# A fitted model's guesses for real and hypothetical materials (not simulated directly)

ML-r2SCAN+rVV10 predicts that V2CS2 in R-3m has a R at the reflectance dip of 40.5 %.
ML-r2SCAN meta-GGA predicts that Y2Ga6Sn in P-3m1 has a R at the reflectance dip of 64.5 %.
ML-r2SCAN meta-GGA gives TiAs2 in P63/mmc a R at the reflectance dip of 50.1 %.
ML-r2SCAN meta-GGA predicts that Ti5Ir4Al in P4/mmm has a R at the reflectance dip of 48.4 %.
ML-r2SCAN meta-GGA predicts that Zr2SiTe in P63/mmc has a R at the reflectance dip of 38.6 %.
ML-r2SCAN meta-GGA gives Y3Pt2Pd2 in Cmmm a R at the reflectance dip of 42.1 %.
ML-r2SCAN meta-GGA gives Ba2ZnInGa2Pt4 in P2/m a R at the reflectance dip of 39.8 %.
ML-r2SCAN meta-GGA gives TlNi4Bi3O12 in C2/m a R at the reflectance dip of 19.1 %.
ML-r2SCAN meta-GGA gives La4Zn2In5Pt2Rh3 in P4/nmm a R at the reflectance dip of 46.8 %.
ML-r2SCAN meta-GGA predicts that ZnGa7 in Fm-3m has a R at the reflectance dip of 81.0 %.
ML-r2SCAN meta-GGA gives La6AlHg5 in Cmmm a R at the reflectance dip of 57.7 %.
ML-r2SCAN meta-GGA predicts that BaCu2Te3 in Immm has a R at the reflectance dip of 18.2 %.
ML-r2SCAN meta-GGA gives Mn12AlZn3Ag6Sn2 in R3m a R at the reflectance dip of 45.7 %.
ML-r2SCAN meta-GGA gives HfLaZnGe in F-43m a R at the reflectance dip of 45.6 %.
ML-r2SCAN meta-GGA gives BaCaNi2P2 in P-3m1 a R at the reflectance dip of 32.8 %.
ML-r2SCAN meta-GGA gives CaY2La3 in P42/m a R at the reflectance dip of 58.5 %.
ML-r2SCAN meta-GGA gives NbNi3Se4 in C2/c a R at the reflectance dip of 34.5 %.
ML-r2SCAN meta-GGA gives Sc4CP2Se in P2/m a R at the reflectance dip of 35.2 %.
ML-r2SCAN meta-GGA predicts that Ba2In3Si in Pmm2 has a R at the reflectance dip of 39.1 %.
ML-r2SCAN meta-GGA predicts that ZnHf2 in I4/mmm has a R at the reflectance dip of 48.4 %.
ML-r2SCAN meta-GGA gives SrZr7Ga7NiPd24 in Cmcm a R at the reflectance dip of 50.1 %.
ML-r2SCAN meta-GGA predicts that MgIn3PdRh3 in P2 has a R at the reflectance dip of 40.3 %.
ML-r2SCAN meta-GGA predicts that CaTh5Sc3PdAu6 in R-3m has a R at the reflectance dip of 50.7 %.
ML-r2SCAN meta-GGA gives La3Cu4 in I4/mmm a R at the reflectance dip of 49.2 %.
ML-r2SCAN meta-GGA predicts that Sc2Zn16Ga in R3m has a R at the reflectance dip of 58.2 %.
ML-r2SCAN meta-GGA predicts that ScPtCuSn in F-43m has a R at the reflectance dip of 36.9 %.
ML-r2SCAN meta-GGA predicts that Si2Cu3PdSn4 in C2/c has a R at the reflectance dip of 62.2 %.
ML-r2SCAN meta-GGA predicts that Hf3Rh3Ge2Sc in P-62m has a R at the reflectance dip of 42.6 %.
ML-r2SCAN meta-GGA gives Mn8AlCr3Ag4 in Fm-3m a R at the reflectance dip of 41.2 %.
ML-r2SCAN meta-GGA gives Ni3K2N2 in R-3m a R at the reflectance dip of 27.4 %.
ML-r2SCAN meta-GGA gives Mg3Cu4 in I4/mmm a R at the reflectance dip of 63.3 %.
ML-r2SCAN meta-GGA predicts that ScMgRhPd in F-43m has a R at the reflectance dip of 35.9 %.